Learned estimates of DFT results for possibly hypothetical materials

ML-DFT-r2SCAN run on TaTiPd intermetallic (space group P-1, triclinic) finished: ε″ (interband, 1 eV) = 48.0
ML-DFT-r2SCAN run on Ba6SrCuSn8O24 (space group Pmm2) finished: estimated band gap with SOC = 0.65 eV